Estimates, from a fitted model

ML-estimated stiffness coefficient C12 [GPa]:
GdP3, 43.0
FeZr, 84
CuPt4, 218
CdSiF6 (R-3m), 19.7
Zn1.458Mn0.972Co0.47Ca0.12Al1.98Ge3O12 (Ia-3d), 131
Zn0.75Hg0.25, 47.2
PdTlF3, 49.2
ZrSe2O8, 60
V0.99Nb0.01Si2, 52
potassium calcium fluoride (KCaF3), 22.8
GaFeC, 102
FeIr2RuO6, 193
YP12S16, 7.4
ordered Cs0.5Rb0.5HfCl5, 8.9
Cu0.95Ag0.05, 118
KLiSeO4, 22.8
SrAs2O6, 115
RhLa, 71
W3Sb5.94O1.06, 75
Ca0.1Sn0.9S, 17.9
Hg2CsF5, 36.0
MgNbSiC, 82
C0.98Si0.02, 126
GaNaSe2 (I-42d), 26.8
Cr2O, 119
H3N4Sm3, 63
Ca2NO6Tl, 57
Ag0.9977Au0.0023, 93
Ta0.4W0.6, 189
Ni0.42Pd0.58, 134
Zn2SrGe2BrF13, 31.0
Sc2Zn3Ge3O12 (Ia-3d), 114